This document contains no calculations or measurements, only machine-learned estimates of what each named method would give. Some random noise has been added.

With the surrogate HSE06 functional, the pair binding energy for neutral pair from neutral constituents (energy cost of separating the pair) for C_O–S_i in wurtzite ZnO (P6_3mc, no. 186) works out to 2.05 eV.
Note on a nickel–beryllium defect pair (Ni$_{B}$–Be$_{B}$) in BN (boron nitride) (F$\bar{4}$3m): binding energy (positive if they attract) (between neutral defects) with surrogate HSE06 is 1.1 eV.
For Na_i-Bi_B in zinc-blende BN, the E_bind for neutral defects (energy released on pairing) at the surrogate HSE06 level of theory is 0.75 eV.
With surrogate HSE06, the complex binding energy for neutral pair from neutral constituents (positive means attraction) for nitrogen replacing oxygen adjacent to an interstitial niobium atom in fluorite CeO2 is 1.9 eV.
We report the surrogate HSE06 binding energy (positive if they attract) (between neutral defects) for a defect pair of an interstitial Pt atom and an interstitial Fe atom (Pt(i)–Fe(i)) in zincblende zinc selenide as 1.4 eV.
For a Moᵢ-P_O pair in corundum (alumina), we find the surrogate HSE06 complex binding energy (isolated defects minus complex) for neutral defects to be 6.2 eV.
Surrogate HSE06 | the S–Pd complex (S_C–Pdᵢ) in zinc-blende silicon carbide | E_bind for neutral defects (positive = bound) | 1.26 eV
The short answer is that the surrogate HSE06 pairing energy (positive means attraction) for neutral defects for an Al–Sb defect pair (Al_Ga–Sb_O) in monoclinic Ga₂O₃ is -0.3 eV.
In this work, the binding energy of the complex for neutral pair from neutral constituents (positive if bound) for a Bi-for-O substitution complexed with a Se-for-O substitution in monoclinic ordered Hf₀.₅Zr₀.₅O₂ (Pc, no. 7, an ordered alloy) at the surrogate HSE06 level is 0.8 eV.
At the surrogate HSE06 level, the E_bind (neutral defects, isolated defects minus complex) for a Ca substitutional on Al paired with the S interstitial in θ-aluminum oxide is 1.86 eV.
With surrogate HSE06, the complex binding energy (neutral defects, positive if bound) for As on C's site next to interstitial Zn in 4H-SiC (P63mc) is 0.5 eV.
For reference, the surrogate HSE06 pairing energy for neutral pair from neutral constituents (> 0 is attractive) for Sb at the O position complexed with Zr at the Al position in alpha-alumina (R3̄c) is about 3.8 eV.
For the complex formed by Hf-site Zr and Ta at an interstitial site in monoclinic hafnium(IV) oxide, the surrogate HSE06 association energy (positive means attraction) for neutral defects is 0.8 eV.
The binding energy for neutral pair from neutral constituents (isolated defects minus complex) that surrogate HSE06 assigns to C on O's site next to interstitial Fe in bixbyite In2O3 (Ia-3) is 2.8 eV.
For the pairing energy (energy cost of separating the pair) for neutral pair from neutral constituents for the (O$_{\mathrm{i}}$ + Li$_{\mathrm{i}}$) complex in cubic ZnS, the surrogate HSE06 value is about 2.5 eV.
Using surrogate HSE06, we find that the pairing energy for neutral pair from neutral constituents (positive if bound) for a P-for-O substitution adjacent to the Pd interstitial in cuprite red copper oxide is 2.31 eV.
Result for C at an interstitial site next to O-site Se in alpha-alumina (R-3c), surrogate HSE06 level, binding energy E_b (neutral pair from neutral constituents, > 0 is attractive): about 0.5 eV.
